Estimates for ideal, clean interfaces

[estimated r2SCAN+rVV10] SrAgP(0001) grown on SrSe(100): work of separation = 0.53 J m⁻²
[estimated r2SCAN+rVV10] P63/mmc TaS2(0001) on P63/mmc Zr(0001): work of separation = 4.31 J m⁻²
[estimated r2SCAN+rVV10] MoP(10-10) grown on Co₂MnSi(110): work of separation = 3.19 J m⁻²
[estimated r2SCAN+rVV10] Pnma Co2Si(100) on P4/mcc NbTe4(110): work of separation = 2.28 J m⁻²
[estimated r2SCAN+rVV10] La(111) on Mo2C(110) (ζ-Fe2N structure) (remark: this method has passed no lab check, and failed one on pairs that react): work of separation = 3.34 J m⁻²
[estimated r2SCAN+rVV10] SnSb₂Te₄(0001) grown on K₂Se₃(110): work of separation = 0.25 J m⁻²
[estimated r2SCAN+rVV10] I4/mmm Y2BiO2(101) on Fd-3m Si(111) (remark: this method failed a lab check: work of separation): work of separation = 2.03 J m⁻²
[estimated r2SCAN+rVV10] PrPt₂(110) grown on MgSc₂S₄(110) (remark: this method failed a lab check: work of separation): work of separation = 1.94 J m⁻²
[estimated r2SCAN+rVV10] RhSi(100) grown on PtIn₂(110): work of separation = 2.15 J m⁻²
[estimated r2SCAN+rVV10] Cmcm CaSO4(001) on I41/amd TbPO4(100): work of separation = 0.92 J m⁻²
[estimated r2SCAN+rVV10] TaP(001) grown on TiRe(110): work of separation = 5.25 J m⁻²
[estimated r2SCAN+rVV10] In(101) grown on K₂SO₄(100) (remark: this method failed a lab check: work of separation): work of separation = 0.23 J m⁻²
[estimated r2SCAN+rVV10] WC(10-10) grown on YPd₃(100): work of separation = 4 J m⁻²
[estimated r2SCAN+rVV10] molybdenum disilicide-structured MoSi₂(110)/Re(0001) interface (remark: this method has passed no lab check, and failed one on pairs that react): work of separation = 4.69 J m⁻²
[estimated r2SCAN+rVV10] R-3m PdCoO2(0001) on R3m MoS2(0001) (remark: this method failed a lab check: work of separation): work of separation = 2.46 J m⁻²
[estimated r2SCAN+rVV10] CoSi(100) grown on TaNi₂(001): work of separation = 4.6 J m⁻²
[estimated r2SCAN+rVV10] TiAl(001) grown on TaVO₅(100) (remark: this method failed a lab check: work of separation): work of separation = 3.07 J m⁻²
[estimated r2SCAN+rVV10] Ni₃Si(100) grown on CaAg(111): work of separation = 2.84 J m⁻²
[estimated r2SCAN+rVV10] Fm-3m Ac(110) on P21/c MoO2(010): work of separation = 2.37 J m⁻²
[estimated r2SCAN+rVV10] Mo₂N(001) grown on Ru(0001): work of separation = 4.2 J m⁻²
[estimated r2SCAN+rVV10] Rh(111) on Si3N4(10−10) (α-silicon nitride structure) (remark: this method failed its lab check): work of separation = 2.82 J m⁻²
[estimated r2SCAN+rVV10] K(110) on Pd-ended PdCoO2(0001) (delafossite structure) (remark: this method has passed no lab check, and failed one on pairs that react): work of separation = 1.43 J m⁻²
[estimated r2SCAN+rVV10] Pm-3m CuAu3(100) on Pm-3m NiAl(110): work of separation = 3.08 J m⁻²
[estimated r2SCAN+rVV10] Ba₂BiSbO₆(11-20) grown on LaYO₃(100): work of separation = 2.03 J m⁻²
[estimated r2SCAN+rVV10] PmPo(100) grown on YbIn(111): work of separation = 1.34 J m⁻²
[estimated r2SCAN+rVV10] Zr₂InN(0001) grown on Hf₃AlN(001): work of separation = 3.6 J m⁻²
[estimated r2SCAN+rVV10] PrPt₂(111) grown on CaF₂(110) (remark: this method failed a lab check: work of separation): work of separation = 0.99 J m⁻²
[estimated r2SCAN+rVV10] Ni(001) on Si-ended CoSi(111) (FeSi structure) (remark: this method has passed no lab check, and failed one on pairs that react): work of separation = 4.32 J m⁻²
[estimated r2SCAN+rVV10] anti-CdI2-structured Nb₂C(0001)/Ce(111) interface (remark: this method has passed no lab check, and failed one on pairs that react): work of separation = 3.35 J m⁻²
[estimated r2SCAN+rVV10] N-terminated antiperovskite-structured Ti₃AlN(111)/Ba(110) interface (remark: this method has passed no lab check, and failed one on pairs that react): work of separation = 1.82 J m⁻²
[estimated r2SCAN+rVV10] CuAu₃(111) grown on LaRu₂(111): work of separation = 2.72 J m⁻²
[estimated r2SCAN+rVV10] ThIr₅(0001) grown on trigonal La₂O₃(0001) (remark: this method failed a lab check: work of separation): work of separation = 1.47 J m⁻²